# ML estimates for possibly hypothetical materials (not first-principles results)

| Crystal | Functional | Remark | Unrelaxed work of separation [J/m²] |
|---|---|---|---|
| OsRu gate on a-ZrO2, with 7 O/nm² at the interface | ML-r2SCAN | a learned potential made the glass | 2.0 |
| crystalline TiAlN2 gate on a-ZrO2, with 4.5 O/nm² at the interface | ML-r2SCAN | a learned potential made the glass | 5.5 |
| crystalline Sn on amorphous ZrO2 with 2 O/nm² between them | ML-r2SCAN | a learned potential made the glass | 1.7 |
| crystalline V3Hf gate on a-HfSiO4, with 4.5 O/nm² at the interface | ML-r2SCAN | a learned potential made the glass | 2.0 |
| Ru3Ir gate on a-SiO2 | ML-r2SCAN | a learned potential made the glass | 0.8 |
| crystalline AlNb gate on a-HfSiO4, with 4.5 O/nm² at the interface | ML-r2SCAN | a learned potential made the glass | 1.6 |
| TaLa gate on a-Al2O3 | ML-r2SCAN | a learned potential made the glass | 2.7 |
| crystalline Rh3ZrC4 gate on a-Al2O3 | ML-r2SCAN | a learned potential made the glass | 1.8 |